Estimates, from a fitted model

For each compound: ML-estimated volume modulus [GPa]; ML-estimated enthalpy of formation from the elements [eV atom⁻¹]; ML-estimated volume per atom [Å^3]; ML-estimated highest optical mode frequency [cm⁻¹]; ML-estimated isotropic shear modulus [GPa]
Cr$_3$Ru 220, 0.05, 12.63, 281, 100
CdSi$_2$O$_5$ [P-1] 150, -2.68, 10.69, 1062, 65
Tl$_{0.05}$Na$_{0.95}$In$_5$S$_8$ [Fd-3m] 66, -0.82, 22.6, 348, 21
Ca$_{0.91}$Sr$_{0.09}$CO$_3$ 70, -2.52, 11.99, 1524, 33
Sm$_2$SnO [P4/nmm] 80, -2.04, 22.7, 345, 37
Pd$_{0.8}$Rh$_{0.2}$ 190, 0.03, 14.56, 214, 60
Ta$_{0.22}$Ni$_{0.78}$B 270, -0.45, 8.82, 779, 140
FeIO [Pmmn] 34, -1.05, 20.9, 574, 19
LuPt$_5$ 210, -0.56, 17.29, 235, 90
Tb2Te2O7 90, -2.48, 14.81, 742, 41
DyCrN$_3$ 150, -0.99, 11.89, 893, 80
Er6Mn3CoS13 77, -1.83, 21.7, 361, 31
Te$_6$Br$_2$O$_4$ 29, -0.65, 23.5, 532, 16
Ba$_2$CdC$_3$N$_6$ 57, -0.59, 16.11, 1974, 20
CuS$_{1.7}$Se$_{0.3}$ 80, -0.17, 17.17, 440, 29
CrLiSe$_2$ 52, -1.02, 18.20, 311, 33
Ba$_{0.92}$Ni$_4$Sb$_7$Sn$_5$ 80, -0.32, 23.2, 212, 45
Ga7S10 [R32] 41, -1.05, 21.9, 413, 23
Pt$_5$CaP 180, -0.68, 16.19, 335, 71
SiC$_{1.017}$B$_{0.009}$P$_{0.006}$ 210, -0.34, 10.38, 893, 180
Ce0.04Tm0.96 45, -0.07, 30.5, 143, 28
Er$_4$O$_9$Sb$_2$ 100, -3.08, 14.79, 720, 45
VGaO$_4$ 110, -2.29, 11.91, 990, 54
Ba$_2$BiO$_2$K$_2$S$_2$ [I4/mmm] 36, -1.89, 26.3, 599, 19